Approximate values from a learned model for possibly hypothetical materials (not calculations).

[ML-r2SCAN with HSE06 band edges] monoclinic ordered In1.75Ga0.25O3 (space group C2/c), O self-interstitial (remark: further charges may be stable): ε(1+/0) − Ev = 0.94 eV
[ML-HSE06] orthorhombic Tm2O3 (thulium(III) oxide) (space group Pbcn), substitutional Dy impurity at the Tm site (remark: further charges may be stable; 4f levels left out): ε(1+/0) − Ev = 0.45 eV
[ML-HSE06] monoclinic K3VO3S (space group P21/m), O vacancy defect (remark: further charges may be stable): ε(1+/0) − Ev = 2.26 eV
[ML-r2SCAN with HSE06 band edges] orthorhombic LaY(BO3)2 (space group Pmc21), Y self-interstitial (remark: further charges may be stable): ε(1+/0) − Ev = 5.20 eV